ML estimates for real and hypothetical materials

ML-r2SCAN meta-GGA predicts that the (103) face of Ba₃O₆Sc₂ [I4/mmm] has an ionization energy of 3.53 eV.
ML-r2SCAN meta-GGA predicts that amorphous Sc72Ga28 oxide (remark: a learned potential made the glass) has a formation energy of -3.14 eV/atom.
ML-r2SCAN meta-GGA predicts that Ga₂GeW [Cmmm] has a shear modulus of 80 GPa.
ML-r2SCAN with HSE06 band edges gives Si(100) contacted by ScPd, with segregated In (remark: this method failed a lab check) an electron barrier of 0.27 eV.
ML-r2SCAN meta-GGA gives Y3InS6 [Pnnm] a mean electron mass of 0.61 m_e.
ML-HSE06 hybrid DFT predicts that C₉H₂₀LiN₃O₂S [P1̄] has an estimated band gap of 4.90 eV.
an ML model of the study of a defect (r2SCAN, against HSE06's band edges, with one trapped carrier's self-interaction removed) predicts that a Te substitutional on O (Te_{O}) in Al₂O₇Si₂ [Aea2] (remark: further charges may be stable) has a defect's formation energy in mid-gap, under the growth that favours it of 2.15 eV.
ML-r2SCAN, quasi-harmonic to first order gives Co₄HfTa [F4̄3m] a mean linear thermal expansion at 300 K by r2SCAN of 8.3 10⁻⁶/K.
ML-r2SCAN meta-GGA gives the (112̄) face of Cu₃Na₄O₁₆Te₂Zn₃ [C2] a surface energy of 0.74 J/m2.
ML-r2SCAN meta-GGA predicts that the (101̄) face of Ni₆O₈Ti [C2/m] has a surface energy of 1.02 J/m2.
an ML model of a learned potential predicts that amorphous Ti65Si29Mg6 oxide has a density of 3.50 g/cm³.
ML-r2SCAN+rVV10 predicts that Sn13P2AuSe10S4 [P3m1] has a plasma frequency of 1.79 eV.
ML-HSE06 hybrid DFT gives Cs2Mg2(SO4)3 [P213] (remark: without LO-TO splitting) a top optical phonon of 1247 cm-1.
ML-r2SCAN+rVV10 gives Nb(110) on W₂C(111) (ζ-Fe2N structure) (remark: this method failed a lab check) a work of separation of 4.40 J/m².
ML-r2SCAN+U predicts that EuMnO₆Se₂ [C2/c] has an energy of formation of -1.76 eV/atom.
ML-r2SCAN+rVV10 predicts that Fe3GaSi2 [P212121] has an energy of formation of -0.19 eV/atom.
ML-r2SCAN+rVV10 predicts that Ga₂Ni₂Pr₃S₁₄Sm₃ [P6₃] has a mean electron mass of 5.4 m_e.
ML-r2SCAN+rVV10 gives cubic SrZrO₃(100) with a γ′-Cu₃Al(001) overlayer (remark: this method failed a lab check) a work of separation of 1.43 J/m².
ML-r2SCAN+U gives NbO₈V₃ [Ibam] a bulk modulus of 203 GPa.
ML-r2SCAN+rVV10 gives a-Ge₀.₅₈C₀.₂₄N₀.₁₈ (2.847 g/cm3) (remark: a learned potential made the glass) a Young's modulus of 189 GPa.
ML-r2SCAN meta-GGA gives CrCuS₄Ti [P2] a hole mass of 0.76 m_e.
an ML model of a learned potential gives Ga₀.₉₁As₀.₀₉ metallic glass a density of 4.74 g/cm³.
ML-r2SCAN with HSE06 band edges gives a Mg-on-Zr antisite (Mg_{Zr}) in MgNiO₆Zr₂ [I4̄] (under the most favorable growth conditions for the defect) (remark: further charges may be stable) a formation energy with Fermi level in mid gap of 0.14 eV.
ML-r2SCAN meta-GGA gives CuMo₃ [C2/m] a shear modulus of 101 GPa.
ML-r2SCAN meta-GGA gives Ac2ZrS5 [Pnma] an energy of formation of -2.29 eV/atom.
ML-r2SCAN meta-GGA gives LaAl2Ir2 [I4/mmm] an energy of formation of -0.98 eV/atom.
an ML model of a dielectric-dependent hybrid+SOC predicts that LaYO₃/BaZr₀.₇₅Hf₀.₂₅O₃, strained to AgTaO₃ (001) (remark: this method failed a lab check) has an electron barrier from the first layer into the second of -2.05 eV.
an ML model of a dielectric-dependent hybrid+SOC gives PbZrO₃/SrHf₀.₅Ti₀.₅O₃, strained to KNbO₃ (001) (remark: this method failed a lab check) a hole barrier from the first layer into the second of 1.04 eV.
ML-r2SCAN with hybrid band edges predicts that a-Y₂O₃ on top of 3C-SiC (remark: a learned potential made the glass; this method failed a lab check) has an electron barrier of 2.61 eV.
ML-HSE06+SOC predicts that Al₀.₅₆₂₅Ga₀.₄₃₇₅Sb/Al₀.₂₅Ga₀.₇₅Sb, strained to InAs (001) (remark: this method failed a lab check) has a hole barrier from the first layer into the second of -0.13 eV.
an ML model of a learned potential gives amorphous Si73Sc18Ti9 oxide a density of 2.43 g/cm³.
ML-r2SCAN meta-GGA predicts that CaIrP2 [Cmcm] has a phonon-limited resistivity at 300 K of 48 μΩ cm.